Rough figures, taken from calculations and perturbed at random.

Next is the hydrogen interstitial adjacent to an oxygen monovacancy (H_i–V_O) in monoclinic zirconium(IV) oxide (P2_1/c, No. 14) (remark: the atom fills the vacancy), where approximate r2SCAN puts the transition level above valence band (+3/+1) at about 1.95 eV.
At the approximate HSE06 level, the transition level below conduction band (-3/-5) for magnesium on the hafnium site adjacent to gallium on the hafnium site (Mg_Hf–Ga_Hf) in ordered Hf0.5Zr0.5O2 (Pc, No. 7, chemically ordered alloy) (remark: some electrons of Ga_Hf–Mg_Hf(-5) may be the host's own; Ga_Hf–Mg_Hf(-5) may not be converged; the host may rearrange around Ga_Hf–Mg_Hf(-5)) is -0.2 eV.
The approximate r2SCAN+rVV10 with HSE06 band edges prediction for the conduction offset (film less substrate) of the GaSb(110)/hexagonal Si3N4(11-20) heterojunction is about -2.1 eV.
Approximate r2SCAN puts the partition energy (inside In0.5Al0.5As less inside In0.5Ga0.5As) for an interfacial Cd impurity occupying the Al, Ga or In site in the In0.5Al0.5As-on-In0.5Ga0.5As(001) heterostructure (sheet concentration of 1.44×10¹⁴ atoms/cm²) at 0.12 eV.
For the transition level below conduction band (-1/-2) of a boron monovacancy adjacent to silicon on the boron site (V_B–Si_B) in zinc-blende boron monoarsenide, approximate HSE06 yields about 0.74 eV.
Based on approximate r2SCAN+rVV10 with HSE06 band edges, the electron barrier from the lower sheet into the upper for 1L-CH/1L-MoSi2N4 is estimated at 2.56 eV.
We consider magnesium on the zirconium site adjacent to carbon on the oxygen site (Mg_Zr–C_O) in monoclinic zirconium(IV) oxide (P2_1/c, No. 14), for which the approximate HSE06 transition level below conduction band (+4/+2) is 3.17 eV.
